Estimated by a model fitted to DFT

Calculations on a TiAl3-type NbGa₃(112)/tetragonal Ba₃SiO₅(001) stack with ML-predicted r2SCAN+rVV10 (remark: this method failed a lab check: work of separation) yield a work of separation W_sep of 1.42 J/m^2.

With ML-predicted r2SCAN+rVV10, we obtain for Ni(111) on WO3(001) (monoclinic tungsten trioxide structure) (remark: this method failed a lab check: a work of adhesion's change between two substrates) a work of separation W_sep of 0.95 J/m^2.

With ML-predicted r2SCAN+rVV10, we obtain for a hexagonal ScTe(10-11)/face-centered cubic Rh(100) stack a work of separation W_sep of 3.9 J/m^2.

Calculations on I4/mmm SrGa4(103) on C2/m Ga2O3(100) with ML-predicted r2SCAN+rVV10 (remark: this method failed a lab check: work of separation) yield a work of separation W_sep of 0.61 J/m^2.

Calculations on Pm-3m NbIr3(100) on Pm-3n Mo3Ge(100) with ML-predicted r2SCAN+rVV10 yield a work of separation W_sep of 4.75 J/m^2.

Calculations on a ζ-Fe2N-type W₂C(010)/cubic YIr₂(111) stack with ML-predicted r2SCAN+rVV10 yield a work of separation W_sep of 4.44 J/m^2.

With ML-predicted r2SCAN+rVV10, we obtain for a tetragonal BaNb₄O₆(001)/cubic BaS(100) stack (remark: this method failed a lab check: work of separation) a work of separation W_sep of 0.67 J/m^2.

Calculations on a hexagonal close-packed Lu(0001)/cubic Laves phase YPt₂(111) stack with ML-predicted r2SCAN+rVV10 yield a work of separation W_sep of 4.18 J/m^2.

With ML-predicted r2SCAN+rVV10, we obtain for a tetragonal TiGa₃(101)/hexagonal Re(0001) stack a work of separation W_sep of 4.08 J/m^2.

With ML-predicted r2SCAN+rVV10, we obtain for a ζ-Fe2N-type W₂C(010)/TiO₂(110) [P4₂/mnm] stack (remark: this method failed a lab check: work of separation) a work of separation W_sep of 2.23 J/m^2.

Calculations on a hexagonal Na₃As(0001)/cubic TiPtGe(100) stack with ML-predicted r2SCAN+rVV10 yield a work of separation W_sep of 1.13 J/m^2.

Calculations on a trigonal Ti₆O(0001)/tetragonal CoPt(101) stack with ML-predicted r2SCAN+rVV10 yield a work of separation W_sep of 5.3 J/m^2.